# ML estimates for materials that may not exist

With ML-DFT (r2SCAN), we obtain for I5BiF8 (I-4m2, no. 119) an infrared intensity I_IR of the strongest IR-active phonon of 1511 km/mol.
With ML-r2SCAN+rVV10 and r2SCAN, we obtain for Sn6Mg3Cs6GeTe16 (P1, no. 1) an infrared intensity I_IR of the strongest IR-active phonon of 437 km/mol.
Calculations on ZrFeRbF7 (Cmcm, no. 63) with ML-r2SCAN+U and HSE06 yield an infrared intensity I_IR of the strongest IR-active phonon of 646 km/mol.
Calculations on SnHf2O5 (Cmmm, no. 65) with ML-DFT (r2SCAN) yield an infrared intensity I_IR of the strongest IR-active phonon of 2459 km/mol.